| crystal | theory | remark | work of adhesion Wad for rigid separation [J/m²] |
|---|---|---|---|
| crystalline TaZrC₂ in contact with amorphous SiO₂ | ML-r²SCAN | a learned potential made the glass | 1.05 |
| crystalline Re₃Cr in contact with amorphous Al₂O₃, interfacial oxygen 2 nm⁻² | ML-r²SCAN | a learned potential made the glass | 1.76 |
| VIn on amorphous ZrO2 | ML-r²SCAN | a learned potential made the glass | 0.88 |
| Pb₃Co in contact with amorphous HfO₂, interfacial oxygen 2 nm⁻² | ML-r²SCAN | a learned potential made the glass | 1.14 |
| Ir₃Pd in contact with amorphous ZrO₂ | ML-r²SCAN | a learned potential made the glass | 1.58 |
| CrY in contact with amorphous ZrO₂, interfacial oxygen 2 nm⁻² | ML-r²SCAN | a learned potential made the glass | 4.31 |
| crystalline Hf3NbC4 on amorphous HfO2 with 4.5 O/nm² between them | ML-r²SCAN | a learned potential made the glass | 3.53 |
| LuRu in contact with amorphous Al₂O₃ | ML-r²SCAN | a learned potential made the glass | 3.05 |
| crystalline SnZrN₂ in contact with amorphous HfO₂, interfacial oxygen 7 nm⁻² | ML-r²SCAN | a learned potential made the glass | 3.56 |
| Pt₃Tc in contact with amorphous Al₂O₃ | ML-r²SCAN | a learned potential made the glass | 1.51 |
| Mo₃Zn in contact with amorphous SiO₂ | ML-r²SCAN | a learned potential made the glass | 0.82 |
| Co₃Ir in contact with amorphous Al₂O₃ | ML-r²SCAN | a learned potential made the glass | 1.75 |
| largely disordered Hf₃La in contact with amorphous HfO₂, interfacial oxygen 2 nm⁻² | ML-r²SCAN | a learned potential made the glass | 3.84 |
| BaCd in contact with amorphous HfO₂, interfacial oxygen 2 nm⁻² | ML-r²SCAN | a learned potential made the glass | 2.48 |
| crystalline Nb₃WC₄ in contact with amorphous Al₂O₃ | ML-r²SCAN | a learned potential made the glass | 1.13 |
| Mg₃Fe in contact with amorphous Al₂O₃ | ML-r²SCAN | a learned potential made the glass | 1.51 |
| largely disordered NiSc on amorphous Al2O3 | ML-r²SCAN | a learned potential made the glass | 4.17 |
| V₃Sc in contact with amorphous ZrO₂ | ML-r²SCAN | a learned potential made the glass | 4.43 |
| In₃Ca in contact with amorphous HfO₂, interfacial oxygen 2 nm⁻² | ML-r²SCAN | a learned potential made the glass | 2.44 |
| Pb₃Pt in contact with amorphous Al₂O₃, interfacial oxygen 7 nm⁻² | ML-r²SCAN | a learned potential made the glass | 2.07 |
| Y₃Mo in contact with amorphous SiO₂ | ML-r²SCAN | a learned potential made the glass | 3.14 |
| MoHf in contact with amorphous ZrO₂ | ML-r²SCAN | a learned potential made the glass | 3.94 |
| InNi on amorphous HfO2 | ML-r²SCAN | a learned potential made the glass | 0.51 |
| CaTi on amorphous HfSiO4 | ML-r²SCAN | a learned potential made the glass | 2.77 |
| AuHf in contact with amorphous Al₂O₃, interfacial oxygen 2 nm⁻² | ML-r²SCAN | a learned potential made the glass | 2.95 |
| W₃Ni in contact with amorphous SiO₂ | ML-r²SCAN | a learned potential made the glass | 1.46 |
| Au₃Sb in contact with amorphous Al₂O₃ | ML-r²SCAN | a learned potential made the glass | 0.43 |
| crystalline Ni3Ti on amorphous Al2O3 with 2 O/nm² between them | ML-r²SCAN | a learned potential made the glass | 3.07 |
| MoPb in contact with amorphous SiO₂ | ML-r²SCAN | a learned potential made the glass | 0.07 |
| crystalline TaRe in contact with amorphous ZrO₂ | ML-r²SCAN | a learned potential made the glass | 3.65 |
| IrTa on amorphous HfO2 | ML-r²SCAN | a learned potential made the glass | 3.47 |
| crystalline Ta₃Al in contact with amorphous HfSiO₄, interfacial oxygen 4.5 nm⁻² | ML-r²SCAN | a learned potential made the glass | 1.74 |